Predictions of a model fitted to DFT (not simulated directly):

We ran ML-r2SCAN+rVV10 on the yttrium scandium rhodium telluride YScRh₂Te₂ (I4̄2d) and found that its mean phonon frequency is 153 cm-1. When AsKNiS₄ (P4₂/mnm) is calculated with ML-r2SCAN+rVV10, the mean phonon frequency is 212 cm-1.